Learned estimates of DFT results for real and hypothetical materials

When Nb2FeN (P63/mmc) is calculated with ML-r²SCAN, the density of states at the Fermi energy is 0.487 per eV per atom.
We ran ML-r²SCAN on monoclinic MgCu₂SiS₄ (Pc, #7) (300 K) and found that its median phonon scattering time for heat-carrying modes is 39.2 ps.
We ran ML-r²SCAN on tetragonal AgHf₅Na₅XeO₁₄ (I4/m, #87) and found that its volume is 13.4 Å³ per atom.
We ran ML-r2SCAN+U on monoclinic WS₂O₆ (P2₁/c, #14) and found that its Debye temperature from the mean lattice vibrational frequency is 851 K.